Machine-learning estimates, not calculations

[ML-estimated r²SCAN+rVV10] cubic Ge(100)/orthorhombic InS(100): interfacial work of separation = 0.78 J m-2
[ML-estimated r²SCAN+rVV10] hexagonal Hf₂S(101̄0)/hexagonal Ti(0001): interfacial work of separation = 3.38 J m-2
[ML-estimated r²SCAN+rVV10] Pt(111) on top of Mo₂C(111) (ζ-Fe2N type) (remark: this method has passed no lab check, and failed one on pairs that react): interfacial work of separation = 4.02 J m-2
[ML-estimated r²SCAN+rVV10] CsCl-type TbMg(110)/cubic NbC(100): interfacial work of separation = 2.35 J m-2
[ML-estimated r²SCAN+rVV10] tetragonal Ta₃B₂(111)/α-Co₂Si(101): interfacial work of separation = 5.44 J m-2
[ML-estimated r²SCAN+rVV10] face-centered cubic Al(111)/NaCl-type LiI(110) (remark: this method failed a lab check: work of separation): interfacial work of separation = 0.29 J m-2
[ML-estimated r²SCAN+rVV10] Pb(111) on MgF2(100) (rutile structure) (remark: this method failed a lab check: a work of adhesion's change between two substrates): interfacial work of separation = 0.29 J m-2
[ML-estimated r²SCAN+rVV10] I-43m Pd16S7(110) on Fd-3m TiW(110) [bcc (110)]: interfacial work of separation = 4.35 J m-2
[ML-estimated r²SCAN+rVV10] polar orthorhombic ZrO₂(110)/M-LiTa₃O₈(110): interfacial work of separation = 2.34 J m-2
[ML-estimated r²SCAN+rVV10] Pnma GeSe(100) on R-3m CdCl2(0001): interfacial work of separation = 0.24 J m-2
[ML-estimated r²SCAN+rVV10] cubic V₃Si(110)/distorted antiperovskite Ca₃AsN(100) (remark: this method failed a lab check: work of separation): interfacial work of separation = 2.67 J m-2
[ML-estimated r²SCAN+rVV10] P63/mmc Ti3SiC2(0001) on Pm-3m TiTc(110): interfacial work of separation = 4.87 J m-2